Estimates for ideal, clean interfaces

estimated r2SCAN+rVV10 predicts that Cmcm ZrSi2(010) on R-3c LaCuO3(11-20) has an ideal work of separation of 4.7 J m⁻².
estimated r2SCAN+rVV10 gives Im-3m Cs(110) on Im-3m Ta(100) an ideal work of separation of 0.67 J m⁻².
estimated r2SCAN+rVV10 predicts that ZnAl2Te4(100) deposited on CaHBr(001) has an ideal work of separation of 0.14 J m⁻².
estimated r2SCAN+rVV10 gives tetragonal YSi2(103) deposited on BaCu2S2(001) (remark: this method failed a lab check: work of separation) an ideal work of separation of 1.93 J m⁻².
estimated r2SCAN+rVV10 predicts that a Tl(0001) coating on Mo-ended A15-type Mo3Si(001) (remark: this method has passed no lab check, and failed one on pairs that react) has an ideal work of separation of 1.87 J m⁻².
estimated r2SCAN+rVV10 gives CoSi(110) deposited on KF(100) (remark: this method failed a lab check: work of separation) an ideal work of separation of 0.46 J m⁻².
estimated r2SCAN+rVV10 predicts that Y5Ge3(10-10) deposited on PtGe(101) has an ideal work of separation of 3.18 J m⁻².
estimated r2SCAN+rVV10 gives Pm-3m HfIr3(100) on R-3m CaCN2(01-12) (remark: this method failed a lab check: work of separation) an ideal work of separation of 1.37 J m⁻².
estimated r2SCAN+rVV10 gives RuO2(110) deposited on CsH(100) (remark: this method failed a lab check: work of separation) an ideal work of separation of 0.84 J m⁻².
estimated r2SCAN+rVV10 predicts that P63/mmc TaS2(0001) on P63/mmc Ti2AlN(10-10) has an ideal work of separation of 1.5 J m⁻².
estimated r2SCAN+rVV10 predicts that CuInSe2(101) deposited on ScNbO4(010) has an ideal work of separation of 0.46 J m⁻².
estimated r2SCAN+rVV10 gives Pmc21 AlGaN2(010) [wurtzite (10-10)] on Fm-3m LiCl(100) an ideal work of separation of 0.78 J m⁻².